Crystal & Space group & Case & Theory & Remark & Result \\
\hline
orthorhombic Bi$_{2}$SeS$_{2}$ & Fddd, orthorhombic & neutral missing sulfur atom, S-rich & ML-r²SCAN & - & E$_{f}$ 1.64 eV \\
TlSr2AtO6 & R3 & (0001) surface & ML-r²SCAN & - & surface energy γ 0.57 J m⁻² \\
amorphous Y$_{2}$O$_{3}$/SrO-doped SiO$_{2}$ (6.4 mol% Y$_{2}$O$_{3}$ and 5.3 mol% SrO) & - & - & ML-r²SCAN with HSE06's shift & a learned potential made the glass; this method failed a lab check & predicted optical gap E$_{opt}$ from Tauc extrapolation 6.72 eV \\
orthorhombic Li$_{8}$P$_{2}$Se(130) surface & Immm, orthorhombic & - & ML-r²SCAN+rVV10 & - & surface energy γ 0.62 J m⁻² \\
amorphous In39Sn39Al22 oxide & - & - & ML-r²SCAN+rVV10 & a learned potential made the glass & dens. 6.13 g/cm3 \\
monoclinic KBCl$_{4}$ (potassium tetrachloroborate) & P2$_{1}$/m, monoclinic & - & ML-HSE & - & predicted VBM–CBM gap 7.35 eV \\
In0.3125Ga0.6875As/In0.6875Al0.3125As on InP(001) & - & - & ML-HSE06+SOC & this method failed a lab check & valence band step from the second layer to the first layer 0.18 eV \\
orthorhombic Y$_{3}$AsO$_{7}$ & Pnma, orthorhombic & - & ML-r²SCAN & - & elastic shear modulus 88 GPa \\
a-Mg$_{0.44}$Si$_{0.42}$Ti$_{0.14}$O$_{1.02}$N$_{0.36}$ & - & - & ML-r²SCAN & a learned potential made the glass & energy of formation -2.45 eV per atom \\
monoclinic RbLiHPO$_{3}$(101) surface & C2, monoclinic & from the bulk band edges & ML-HSE & - & ionization potential 6.68 eV \\
monoclinic V$_{2}$Pd$_{8}$Sn intermetallic & C2/m, monoclinic & (110) facet & ML-RPBE & - & DFT-RPBE CO adsorption energy -1.24 eV \\
zircon-type yttrium vanadate & - & - & ML-r²SCAN+rVV10 & - & enthalpy of formation -3.33 eV per atom \\
orthorhombic SrSiAgSnAs$_{3}$ & Cmcm, orthorhombic & - & ML-r²SCAN & - & predicted VBM–CBM gap 0.08 eV \\
ScAl3N4 & Pm-3m & temperature: 300 & ML-r²SCAN & - & isotope-pure κ$_{ph}$ at room temperature, averaged over directions (BTE, r2SCAN) 26.7 W/mK \\
crystalline technetium/amorphous hafnium oxide interface & - & - & ML-r²SCAN & a learned potential made the glass & unrelaxed W$_{sep}$ 2.20 J m⁻² \\
amorphous Zr59Y33Li8 oxide & - & - & ML-r²SCAN with HSE06's shift & a learned potential made the glass; this method failed a lab check & predicted optical gap E$_{opt}$ from Tauc extrapolation 5.24 eV \\